Estimated by a model fitted to DFT

With surrogate HSE06, we obtain for the In<sub>Si</sub>–B<sub>Si</sub> center in β-silicon carbide (remark: shallow levels aren't counted) a trap level E<sub>t</sub> − E<sub>v</sub> (-2/-1) of 1.16 eV.
Calculations on the H<sub>i</sub>–Na<sub>Hf</sub> center in monoclinic hafnium oxide with ML-estimated HSE06 (remark: shallow levels aren't counted) yield a trap level E<sub>t</sub> − E<sub>v</sub> (0/+1) of 0.56 eV.